Estimates, from a fitted model

Columns: ML-estimated forbidden gap [electron volts]; ML-estimated melting point [K]
Sn0.97Pb0.03I2 = 2.34 587
Al0.13Ga0.87Sb = 0.87 959
Cs0.99K0.01 (Im-3m) = 3.62 295
HfO3 = 4.99 1958
Li0.5K0.5CdBO3 = 3.85 1370
Ba3P3O10I = 5.81 1522
SbOsSe0.99S0.01 = 0.70 1643
SrIn2Si4Ir4 = 0.32 1808
MgGaInTe4 = 1.70 1061
BaScBO4 = 5.52 1838
BaCdGeSe4 (Ama2) = 2.57 1202
CuC2(ON)2 = 2.26 511
Si0.7Ge0.3Sb = 0.75 861
Zn2In3Cu3O8 (F-43m) = 2.09 1568
PbSe0.98S0.02 = 0.23 1330
KBr0.99N0.01O3 = 5.03 629